Wherever a method is named below, the value is a machine-learned estimate of what it would give, not a calculation or measurement. Some random noise has been added.

The ML-predicted HSE06 data give the binding energy (positive if they attract) (between neutral defects) for the complex formed by Br substituting for O and Br substituting for O (Br<sub>O</sub>–Br<sub>O</sub>) in rutile titania as 0.1 eV.
Note that the ML-predicted HSE06 binding energy (positive if they attract) (between neutral defects) for the Cr_i–Bi_Sn pair in α-tin monoxide (P4/nmm, no. 129) is about 1.5 eV.
We consider a Si monovacancy neighboring a Co substitutional on Si in 4H-CSi, for which the ML-predicted HSE06 binding energy (positive if they attract) (between neutral defects) is 1.45 eV.
The ML-predicted HSE06 data give the pairing energy (> 0 is attractive) for neutral defects for a La–N defect pair (La_W–N_i) in 2H-WS2 (P6_3/mmc, hexagonal) as about 0.9 eV.
For a system consisting of Bi on La's site next to Ca on La's site in hexagonal La2O3 (P-3m1), the ML-predicted HSE06 binding energy of the complex for neutral defects (isolated defects minus complex) is 4.0 eV.
For the tungsten–manganese complex (W<sub>In</sub>–Mn<sub>i</sub>) in cubic indium(III) oxide, the ML-predicted HSE06 E<sub>b</sub> (neutral pair from neutral constituents, energy released on pairing) is 0.3 eV.
For a Sc interstitial defect next to a Hf atom occupying a Mo lattice site (Scᵢ–Hf_Mo) in 2H-molybdenum disulfide, the binding energy (positive if they attract) (between neutral defects) at the ML-predicted HSE06 level of theory is 1.9 eV.
For reference, the ML-predicted HSE06 binding energy (positive if they attract) (between neutral defects) for Te on O's site next to Te on O's site in ceria (CeO2) (Fm-3m) is about 0.73 eV.
For the Eb for neutral defects (> 0 is attractive) of Si on the S site next to Ru in an interstitial position in 2H-WS2, ML-predicted HSE06 yields 2.4 eV.
Next is a complex of the Nb interstitial and F replacing O in alpha-quartz SiO2, where ML-predicted HSE06 puts the association energy (neutral pair from neutral constituents, positive = bound) at about 0.8 eV.
The binding energy (positive if they attract) (between neutral defects) obtained with ML-predicted HSE06 for Ca on Zr's site next to Cr on Zr's site in monoclinic ZrO2 (P21/c) is 1.5 eV.
For a defect pair of Cd replacing Si and Ru replacing N in sinoite (N$_2$OSi$_2$), the ML-predicted HSE06 association energy for neutral pair from neutral constituents (positive means attraction) is 2.6 eV.
The ML-predicted HSE06 value of the defect-defect binding energy for the Te_Se substitutional defect and Cu occupying one W site on neighbouring sites in 1L-WSe2 (remark: all defects neutral) is about 0.70 eV.
